Values estimated by a neural network for real and hypothetical materials

* Fm-3m SrSe(100)/Fd-3m Ge(110) interface, fit 3: ML-r2SCAN+rVV10 with HSE06 band edges barrier height for holes going from SrSe to Ge -1.71 eV